BaSrSc4Ge2C2 (space group #8)
functional: ML-r2SCAN
resistivity × MFP along the best axis: 102 ×10⁻¹⁶ Ω m²

CoPtGaAg (space group #156)
functional: ML-r2SCAN
resistivity × MFP along the best axis: 11 ×10⁻¹⁶ Ω m²

Ca5MgAl2Cr6Ir5 (space group #71)
functional: ML-r2SCAN
resistivity × MFP along the best axis: 24 ×10⁻¹⁶ Ω m²

Ta3Nb2 (space group I4/mmm)
functional: ML-r2SCAN
resistivity × MFP along the best axis: 4.6 ×10⁻¹⁶ Ω m²

ScCaCu (space group #12)
functional: ML-r2SCAN
resistivity × MFP along the best axis: 15 ×10⁻¹⁶ Ω m²

Sc2GaSn (space group #38)
functional: ML-r2SCAN
resistivity × MFP along the best axis: 9 ×10⁻¹⁶ Ω m²

Sc2Rh3Al5 (space group Cmc21)
functional: ML-r2SCAN
resistivity × MFP along the best axis: 10 ×10⁻¹⁶ Ω m²

PdAu2In3 (space group #65)
functional: ML-r2SCAN
resistivity × MFP along the best axis: 10 ×10⁻¹⁶ Ω m²

WNiGa (space group #62)
functional: ML-r2SCAN
resistivity × MFP along the best axis: 11 ×10⁻¹⁶ Ω m²

Hf2ZrRu6 (space group #191)
functional: ML-r2SCAN
resistivity × MFP along the best axis: 8 ×10⁻¹⁶ Ω m²

LaAu2Si2 (space group Cmcm)
functional: ML-r2SCAN
resistivity × MFP along the best axis: 15 ×10⁻¹⁶ Ω m²

La6Au2Sn (space group #71)
functional: ML-r2SCAN
resistivity × MFP along the best axis: 29 ×10⁻¹⁶ Ω m²